Estimates, from a fitted model

# ML-estimated direct gap [eV]; ML-estimated formation enthalpy per atom [eV per atom]; ML-estimated bulk modulus B [GPa]
CsBaSbSe4 = 2.11 -1.14 16.2
Ag₁.₈Rb₀.₂B₄O₇ = 3.86 -2.13 82
BaDyCuSe₃ = 2.14 -1.79 49.9
Ge0.4Sn0.6S = 1.38 -0.47 38.4
K3TbI6 = 3.97 -1.67 11.3
Li₁.₇Mn₀.₃PtC₂ = 1.33 -0.17 83
ZnAl₁.₄Ga₀.₆O₄ = 6.16 -2.82 203
Br₉K₃Tb₂ = 4.89 -2.13 15.6
La₁.₅Bi₀.₅S₃ = 1.83 -1.91 64
Li₂HfO₃ = 5.78 -3.09 104
NS₃ = 2.34 0.27 10.1
SbS₀.₇₆Se₀.₂₄I = 1.76 -0.31 20.5
BiSF = 2.36 -1.30 47.4
As₃H₅N₄SC₂Cl₄ = 4.12 -0.18 11.0
B₆Sb = 3.05 -0.11 148
GeS₀.₃₅Se₀.₆₅ = 1.31 -0.31 38.3